Estimated by a model fitted to DFT

At the ML-HSE06 level, a carbon–chromium defect pair (C<sub>Si</sub>–Cr<sub>i</sub>) in α-quartz silica (remark: shallow levels aren't counted) shows a (2-/-) defect level above the top of the valence band of 7.29 eV.

According to estimated HSE06, the complex formed by chromium at an interstitial site and vanadium at an interstitial site in silicon (Si) (remark: shallow levels aren't counted) has a (0/+) defect level above the top of the valence band of 1.06 eV.

At the ML-estimated HSE06 level, an arsenic–gallium defect pair (As<sub>O</sub>–Ga<sub>Ge</sub>) in rutile germanium dioxide shows a complex binding energy for As<sub>O</sub>[-] + Ga<sub>Ge</sub>[-] → (As<sub>O</sub>-Ga<sub>Ge</sub>)[2-] (positive if bound) of -0.51 eV.

At the surrogate HSE06 level, a copper–iron defect pair (Cu<sub>i</sub>–Fe<sub>i</sub>) in monoclinic hafnium oxide (remark: shallow levels aren't counted) shows a (-/+) defect level above the top of the valence band of 4.77 eV.

According to ML-predicted HSE06, a fluorine–chlorine defect pair (F<sub>C</sub>–Cl<sub>i</sub>) in 4H-silicon carbide has a complex binding energy for Fermi level at the conduction band minimum (positive if bound) of 2.63 eV.

According to surrogate HSE06, a sulfur–fluorine defect pair (S<sub>As</sub>–F<sub>i</sub>) in gallium arsenide (GaAs) has a complex binding energy for S<sub>As</sub>[+] + F<sub>i</sub>[-] → (S<sub>As</sub>-F<sub>i</sub>)[0] (positive if bound) of 0.54 eV.

According to ML-HSE06, S on Ge's site next to interstitial N in diamond-cubic Ge (Fd-3m) has a complex binding energy for S<sub>Ge</sub>[+] + N<sub>i</sub>[0] → (S<sub>Ge</sub>-N<sub>i</sub>)[+] (positive if bound) of 1.51 eV.

At the ML-HSE06 level, a chlorine–germanium defect pair (Cl<sub>N</sub>–Ge<sub>B</sub>) in h-boron nitride (P6<sub>3</sub>/mmc) (remark: shallow levels aren't counted) shows a (0/+) defect level above the top of the valence band of 4.73 eV.